Surrogate-model predictions

With ML-estimated r²SCAN+rVV10, we obtain for HfO₂ (111) (Fm3̄m) with a NbIr (101) (P4/mmm) overlayer (remark: this method failed a lab check: work of separation) a work of separation W_sep of 1.62 J/m². Calculations on R-3c Ni3C(10-14) on P42/m PdS(101) with ML-estimated r²SCAN+rVV10 (remark: this method failed a lab check: work of separation) yield a work of separation W_sep of 2.89 J/m². Calculations on TiO₂ (110) (P4₂/mnm) with a Ru₂B₃ (101̄0) (P6₃/mmc) overlayer with ML-estimated r²SCAN+rVV10 (remark: this method failed a lab check: work of separation) yield a work of separation W_sep of 1.76 J/m². Calculations on FePt (100) (P4/mmm) with an YPt₃ (110) (Pm3̄m) overlayer with ML-estimated r²SCAN+rVV10 yield a work of separation W_sep of 4.07 J/m². Calculations on P4/mbm V3B2(201) on Pnma LaInO3(001) with ML-estimated r²SCAN+rVV10 (remark: this method failed a lab check: work of separation) yield a work of separation W_sep of 3.32 J/m². With ML-estimated r²SCAN+rVV10, we obtain for InAs (110) (F4̄3m) with a Ti₂Se (100) (Pnnm) overlayer (remark: this method failed a lab check: work of separation) a work of separation W_sep of 2.06 J/m². Calculations on Ag (111) (Fm3̄m) with a Pa (101) (I4/mmm) overlayer with ML-estimated r²SCAN+rVV10 yield a work of separation W_sep of 2.6 J/m². With ML-estimated r²SCAN+rVV10, we obtain for Co₂FeAl (100) (Fm3̄m) with a BiTi₈O₇ (010) (Cmmm) overlayer a work of separation W_sep of 3.29 J/m². With ML-estimated r²SCAN+rVV10, we obtain for YbHg (110) (Pm3̄m) with a ZrSi₂ (010) (Cmcm) overlayer a work of separation W_sep of 2.37 J/m². Calculations on Re (0001)/TaSi₂ (112̄1) with ML-estimated r²SCAN+rVV10 (remark: this method has passed no lab check, and failed one on pairs that react) yield a work of separation W_sep of 4.8 J/m². With ML-estimated r²SCAN+rVV10, we obtain for CdSiAs₂ (101) (I4̄2d) with a PbF₂ (110) (Fm3̄m) overlayer a work of separation W_sep of 0.41 J/m². With ML-estimated r²SCAN+rVV10, we obtain for NbIr₃ (110) (Pm3̄m) with an Ir (111) (Fm3̄m) overlayer a work of separation W_sep of 5 J/m².